Approximate values from a learned model for known or invented materials (not first-principles results)

With ML-r2SCAN+rVV10, we obtain for Rb$_{2}$CeSnTe$_{4}$ (P2/m) a ΔE(VB1–VB2) of 0.591 eV.
Calculations on Sc(0001) on Ni2B(112) (CuAl2 structure) with ML-r2SCAN+rVV10 (remark: this method failed a lab check) yield a work of adhesion (limited to the metal's work of cohesion) of 3.02 J/m^2.